Estimates, from a fitted model

Likewise, ZnCa₅O₆ possesses an ML-estimated band gap energy of 5.7 eV.
The ML-estimated enthalpy of formation of Li₂S₃ is -0.92 eV atom⁻¹ at ambient temperature.
Hi all, just a reminder that the ML-estimated characteristic Debye temperature of ZrFeTe₃ is 205 kelvin.
The ML-estimated index of refraction of NaSi₂BO₆ lies near 1.57.
In Au₂CaF₈ (Pbca), ML-estimated bulk modulus is 21.7 GPa.
Ga₅MnH₃O₁₀'s ML-estimated elastic constant c12 is 115 GPa.
For Ni₂SH₂O₅, the room-temperature ML-estimated formation enthalpy per atom is -1.3 eV/atom.
Chapter 3 focuses on Cu₉Te₄Cl₆O₁₄, with an ML-estimated average volume per atom of 16.60 Å³ per atom.
Similarly, the ML-estimated heat of formation of Na₂CrSe₄ is -0.76 eV/atom.
At ambient conditions the ML-estimated linear expansion coefficient of Zr₂CO is 8.7 ×10⁻⁶ K⁻¹.
The ML-estimated highest optical phonon frequency of MnSm₂SiO₆ is usually quoted as 823 cm⁻¹.
Inset: Bi₁₂Co₄La; ML-estimated elastic constant C11 = 127 GPa.